These calculated values have been blurred a little, so none is exact

| Crystal | Symmetry | Case | Method | Result |
|---|---|---|---|---|
| m-HfO2 | - | F atom occupying an O site beside Ba replacing a Hf atom | approximate HSE06 | Fermi-level-dependent binding energy at mid-gap 0.89 eV |
| diamond-cubic Ge | - | nearest-neighbor pair of a H interstitial and Sb substituting for Ge | approximate HSE06 | binding energy at E_F = the valence band's top 0.06 eV |
| HfZrO4 | Pc | F on the O site next to a Sr atom occupying a Hf site, an ordered alloy | approximate HSE06 | binding energy (positive if they attract) (between neutral defects) 4.07 eV |
| α-Al2O3 | - | O interstitial beside a Hf atom occupying an Al site | approximate HSE06 | binding energy of the pair in charge state +1 0.19 eV |